Estimated by a model fitted to DFT

Compound	Functional	Remark	Work of separation [J/m²]
Cd(0001)–LaB6(111) (calcium hexaboride structure) interface	estimated r2SCAN+rVV10	this method has passed no lab check, and failed one on pairs that react	0.9
Pm-3m ScAl3(100) on I4/mmm In(110)	estimated r2SCAN+rVV10	-	1.7
RbN3(112) (I4/mcm) grown on BaCu2O2(001) (I41/amd)	estimated r2SCAN+rVV10	-	0.5
Pm-3m NiAl(110) on P63/mmc AuSn(0001)	estimated r2SCAN+rVV10	-	2.3
Ti3AlN(111) (Pm-3m) grown on B6P(0001) (R-3m)	estimated r2SCAN+rVV10	this method failed a lab check: work of separation	4.8
Pm-3m YPt3(110) on Fd-3m SrPd2(100)	estimated r2SCAN+rVV10	-	3
InN(10-10) (P63mc) grown on La2SiO5(100) (P21/c)	estimated r2SCAN+rVV10	-	1.2
Rh(001) on MgWO4(010) (wolframite structure)	estimated r2SCAN+rVV10	this method failed a lab check: a work of adhesion's change between two substrates	1
IrSi(011) (Pnma) grown on YAlO3(001) (Pnma)	estimated r2SCAN+rVV10	this method failed a lab check: work of separation	2
BaMgF4(010) (Cmc21) grown on LaSeF(10-12) (P63/mmc)	estimated r2SCAN+rVV10	-	1.1
K(110) on TiSi2(010) (C54 structure)	estimated r2SCAN+rVV10	this method has passed no lab check, and failed one on pairs that react	1.1
Fm-3m NaCl(100) on P4/nmm BaHCl(001)	estimated r2SCAN+rVV10	-	0.2
P63/mmc NbSe2(0001) on Cmcm InVO4(010)	estimated r2SCAN+rVV10	this method failed a lab check: work of separation	0.3
Na(110)–BaF2(111) (fluorite structure) interface	estimated r2SCAN+rVV10	this method failed a lab check: a work of adhesion's change between two substrates	0.3
Ir3Ge7(110) (Im-3m) grown on TiNiSn(110) (F-43m)	estimated r2SCAN+rVV10	this method failed a lab check: work of separation	3.2
HgI2(001) (P42/nmc) grown on ScAlCO(01-12) (R-3m)	estimated r2SCAN+rVV10	-	0.5
LaMg(100) (Pm-3m) grown on Pt2Si(112) (I4/mmm)	estimated r2SCAN+rVV10	-	3.2
Pd2B(010) (Pnnm) grown on Ho(10-11) (P63/mmc)	estimated r2SCAN+rVV10	-	3.9
Ir(001) on Ta-ended Ta2AlC(0001) (211 MAX structure)	estimated r2SCAN+rVV10	this method has passed no lab check, and failed one on pairs that react	7.1
Fd-3m TiW(100) [bcc (100)] on I41/amd YSi2(001)	estimated r2SCAN+rVV10	-	3.7
AgAlS2(110) (I-42d) grown on MnO(100) (Fm-3m)	estimated r2SCAN+rVV10	-	0.8
I4/mcm Mo5Si3(100) on P63/mmc TiSe(10-10)	estimated r2SCAN+rVV10	-	2.4
IrO2(100) (P42/mnm) grown on SrCaGe(100) (Pnma)	estimated r2SCAN+rVV10	this method failed a lab check: work of separation	2.8
I4/mcm Fe2B(001) on Pnnm CuSe2(010)	estimated r2SCAN+rVV10	-	2.6
Pd3Te2(010) (Cmcm) grown on BaH2(100) (Pnma)	estimated r2SCAN+rVV10	this method failed a lab check: work of separation	1.5
Be(0001)–MoSi2(110) (molybdenum disilicide structure) interface	estimated r2SCAN+rVV10	this method has passed no lab check, and failed one on pairs that react	2.8
Bi4Se3(0001) (R-3m) grown on Ti2O(01-11) (P-3m1)	estimated r2SCAN+rVV10	-	2
VIr3(100) (Pm-3m) grown on LaNbO4(110) (C2/c)	estimated r2SCAN+rVV10	this method failed a lab check: work of separation	1.4
Ta2C(0001) (P-3m1) grown on Zr3Te(100) (I-4)	estimated r2SCAN+rVV10	-	3.4
TiO(001) (C2/m) grown on CuAl2(110) (I4/mcm)	estimated r2SCAN+rVV10	-	1.9
CrB4(001) (Pnnm) grown on MgF2(101) (P42/mnm)	estimated r2SCAN+rVV10	this method failed a lab check: work of separation	1
YMg(111) (Pm-3m) grown on TiW(111) (Fd-3m) [bcc (111)]	estimated r2SCAN+rVV10	-	3.1